Machine-learning estimates, not calculations

orthorhombic AuSn$_{4}$(010)/cubic Ca$_{3}$SnO(100) interface by ML-r2SCAN+rVV10 (remark: this method failed a lab check: work of separation) -> work of separation W$_{sep}$ 1 J/m2
LiCoO2(0001) [R-3m] with a Ru(0001) [P63/mmc] overlayer by ML-r2SCAN+rVV10 (remark: this method failed a lab check: work of separation) -> work of separation W$_{sep}$ 1 J/m2
orthorhombic Ru$_{4}$Si$_{3}$(001)/B35 CoSn(10-10) interface by ML-r2SCAN+rVV10 -> work of separation W$_{sep}$ 4.2 J/m2
cubic SrTl(111)/cubic K$_{2}$SnCl$_{6}$(100) interface by ML-r2SCAN+rVV10 (remark: this method failed a lab check: work of separation) -> work of separation W$_{sep}$ 1.3 J/m2
Ce(001) deposited on ZnTiO$_{3}$(0001) by ML-r2SCAN+rVV10 (remark: this method failed a lab check: a work of adhesion's change between two substrates) -> work of separation W$_{sep}$ 2.4 J/m2
P4/mmm TiAlN2(001) [rock salt (100)] on Fd-3m Ca2Ta2O7(100) by ML-r2SCAN+rVV10 (remark: this method failed a lab check: work of separation) -> work of separation W$_{sep}$ 1.1 J/m2
orthorhombic PdSi(101)/cubic KHgF$_{3}$(110) interface by ML-r2SCAN+rVV10 (remark: this method failed a lab check: work of separation) -> work of separation W$_{sep}$ 1.6 J/m2
tetragonal ZnSnP$_{2}$(110)/double perovskite Ca$_{3}$WO$_{6}$(010) interface by ML-r2SCAN+rVV10 -> work of separation W$_{sep}$ 1.2 J/m2
orthorhombic Ru$_{2}$Si(010)/β-DyH$_{2}$(110) interface by ML-r2SCAN+rVV10 -> work of separation W$_{sep}$ 2.6 J/m2
R-3m Y2C(0001) on P212121 BaSiO3(001) by ML-r2SCAN+rVV10 (remark: this method failed a lab check: work of separation) -> work of separation W$_{sep}$ 0.7 J/m2
cubic LaH$_{2}$(111)/cubic ZnS(111)A interface by ML-r2SCAN+rVV10 (remark: this method failed a lab check: work of separation) -> work of separation W$_{sep}$ 1.2 J/m2
trigonal HfTe$_{2}$(0001)/CaF2-type NiSi$_{2}$(111) interface by ML-r2SCAN+rVV10 -> work of separation W$_{sep}$ 0.5 J/m2
I41md NbAs(101) on Cmcm HfTe5(010) by ML-r2SCAN+rVV10 -> work of separation W$_{sep}$ 0.7 J/m2
FeSi-type PdGa(110)/trigonal SiTe$_{2}$(0001) interface by ML-r2SCAN+rVV10 -> work of separation W$_{sep}$ 1.2 J/m2
tetragonal YSi$_{2}$(101)/trigonal Pr$_{2}$O$_{2}$Se(01-11) interface by ML-r2SCAN+rVV10 (remark: this method failed a lab check: work of separation) -> work of separation W$_{sep}$ 1.3 J/m2
orthorhombic RuAs$_{2}$(010)/hexagonal K$_{3}$Sb(10-10) interface by ML-r2SCAN+rVV10 -> work of separation W$_{sep}$ 0.7 J/m2
hexagonal InN(10-10)/low-temperature CrI$_{3}$(0001) interface by ML-r2SCAN+rVV10 -> work of separation W$_{sep}$ 0.4 J/m2
P4/mbm Nb3Si2(111) on Cmcm CaAg(001) by ML-r2SCAN+rVV10 -> work of separation W$_{sep}$ 2 J/m2
Cmcm Fe3Al2Si4(021) on P42/mnm IrO2(110) by ML-r2SCAN+rVV10 -> work of separation W$_{sep}$ 3.5 J/m2
face-centered cubic Al(110)/cubic ZrN(100) interface by ML-r2SCAN+rVV10 -> work of separation W$_{sep}$ 1.6 J/m2
antifluorite K$_{2}$S(110)/tetragonal BaMoO$_{4}$(101) interface by ML-r2SCAN+rVV10 -> work of separation W$_{sep}$ 0.7 J/m2
3C-Ag(110)/hexagonal BaAgP(0001) interface by ML-r2SCAN+rVV10 (remark: this method failed a lab check: work of separation) -> work of separation W$_{sep}$ 0.8 J/m2
cubic ScB$_{12}$(100)/orthorhombic Ti$_{6}$Ge$_{5}$(010) interface by ML-r2SCAN+rVV10 -> work of separation W$_{sep}$ 3.3 J/m2
Sc(0001) deposited on O-terminated PdCoO$_{2}$(0001) by ML-r2SCAN+rVV10 (remark: this method has passed no lab check, and failed one on pairs that react) -> work of separation W$_{sep}$ 6.6 J/m2
Pm-3m ScRh3(111) on P6/mmm LaGa2(0001) by ML-r2SCAN+rVV10 -> work of separation W$_{sep}$ 3.5 J/m2
Im-3m K(100) on Pnma Pd3B(001) by ML-r2SCAN+rVV10 -> work of separation W$_{sep}$ 1.4 J/m2
cubic VFeSb(110)/monoclinic Pb$_{2}$O$_{3}$(10-1) interface by ML-r2SCAN+rVV10 -> work of separation W$_{sep}$ 3.6 J/m2
wurtz-stannite AgCd$_{2}$GaS$_{4}$(100)/cubic SrS(100) interface by ML-r2SCAN+rVV10 -> work of separation W$_{sep}$ 0.5 J/m2
trigonal Cs$_{2}$PtC$_{2}$(10-10)/cubic Ge(110) interface by ML-r2SCAN+rVV10 -> work of separation W$_{sep}$ 0.4 J/m2
trigonal CaCd$_{2}$P$_{2}$(10-11)/orthorhombic SiSe$_{2}$(010) interface by ML-r2SCAN+rVV10 -> work of separation W$_{sep}$ 0.3 J/m2
hexagonal TaB$_{2}$(0001)/cubic TiRu(110) interface by ML-r2SCAN+rVV10 -> work of separation W$_{sep}$ 5.4 J/m2
body-centered cubic Na(110)/tetragonal Mo$_{2}$B(001) interface by ML-r2SCAN+rVV10 -> work of separation W$_{sep}$ 1.5 J/m2